Surrogate-model predictions

ML-estimated HSE06 gives In on Al's site next to Si on O's site in alpha-Al2O3 [R-3c] a binding energy (positive if they attract) (In_Al(0) + Si_O(+1) → In_Al–Si_O(+1)) of 0.71 eV.

ML-HSE06 predicts that Cl on C's site next to interstitial K in 4H-SiC [P63mc] has a binding energy (positive if they attract) (Cl_C(-1) + K_i(+1) + e⁻ → Cl_C–K_i(-1)) of 1.16 eV.

surrogate HSE06 gives a C interstitial defect adjacent to a Cl interstitial defect in beta-Ga$_{2}$O$_{3}$ a binding energy (positive if they attract) (C_i(0) + Cl_i(0) → C_i–Cl_i(0)) of 0.92 eV.